Surrogate-model predictions

A Fe substitutional on Ga complexed with interstitial vanadium in wurtzite GaN was studied in surrogate hybrid DFT (HSE06), where its binding energy (positive if they attract) (Fe_Ga(0) + vanadium_i(+2) → Fe_Ga–vanadium_i(+2)) equals 1.04 eV.
The Sb_Hf–Sb_Zr center in hafnium zirconium oxide HfZrO4 [Pc] (ordered alloy) was studied in estimated hybrid DFT (HSE06), where its binding energy (positive if they attract) (Sb_Hf(-1) + Sb_Zr(+1) → Sb_Hf–Sb_Zr(0)) equals 0.38 eV.
Within ML-predicted DFT (r2SCAN), V_Ga-mediated Re_Ga diffusion in zinc-blende GaSb (q = 0) is found to have a migration barrier of 1.83 eV.
Within surrogate hybrid DFT (HSE06), the F_O–Zr_La center in hexagonal La2O3 is found to have a binding energy (positive if they attract) (F_O(-1) + Zr_La(-1) → F_O–Zr_La(-2)) of 0.32 eV.
Mo_i migration in zinc-blende ZnSe (q = 0) was studied in ML-DFT (r2SCAN), where its migration barrier equals 1.03 eV.
Within estimated hybrid DFT (HSE06), Ru_i migration in zinc-blende AlAs (q = +1) is found to have a migration barrier of 0.93 eV.
Within surrogate hybrid DFT (HSE06), the S_Ge–V_Ge center in zinc-blende SiGe (ordered alloy) is found to have a binding energy (positive if they attract) (between neutral defects) of 2.02 eV.
Cl migration by the vacancy mechanism in SiC [P63mc] (4H, on Si's site, paired with a vacancy of Si, charge -1) was studied in surrogate DFT (r2SCAN), where its migration barrier equals 4.85 eV.